These calculated values have been blurred a little, so none is exact.

With approximate DFT-HSE06, the metastable (2+/+) level's depth below the conduction band minimum for the N_O–V_O pair in m-zirconium dioxide is about 4.08 eV.
Entry for the C_O–Cu_i pair in α-aluminum oxide (R-3c) (remark: the host may rearrange around C_O–Cu_i(-3); a level of C_O–Cu_i may be missing): approximate DFT-HSE06 metastable (2−/3−) level's depth below the conduction band minimum = 0.8 eV.
The table lists the approximate r2SCAN with HSE06 band edges Schottky barrier to the valence band for the Ga3La–amorphous Al2O3 interface (remark: a learned potential made the glass; doubtful) as 4.89 eV.
The approximate r2SCAN+rVV10 functional places the separation work for tetragonal CoSn2(100)/6H SiC(0001)B (remark: this method failed a lab check: work of separation) at about 2.92 J m⁻².
For the binding energy for Zr_In• + V_O• ⇌ (Zr_In–V_O)•• (energy cost of separating the pair) of the Zr_In–V_O pair in c-indium(III) oxide, approximate DFT-HSE06 yields -1.1 eV.
The approximate r2SCAN with HSE06 band edges result for the Schottky barrier to the valence band of the ZrPt3/GaAs(001) interface (remark: this method failed its lab check) is 0.5 eV.
The short answer is that the approximate DFT-HSE06 binding energy for neutral pair from neutral constituents (energy cost of separating the pair) for Cl on S's site next to a vacancy of W in 2H-WS2 (P63/mmc) is 2.58 eV.
In the approximate r2SCAN (Ansatz, unrelaxed) description of the As-on-Si defect in atomic layer 3 (site 1, next to 4 Si atoms) of the Si/amorphous Ti0.33Si0.67 junction, sample 3, the segregation energy E_seg from the bulk is -0.5 eV.
For the conduction band step from SnF3 to SrTiO3 for the cubic SrTiO3(100)/cubic SnF3(100) interface, the approximate r2SCAN+rVV10 with HSE06 band edges value is -0.13 eV.
Question: For the Ga_Ge–V_O pair in rutile germania (P4_2/mnm), what is the metastable (0/−) level relative to the valence band maximum in approximate DFT-r2SCAN? Answer: 1.7 eV.
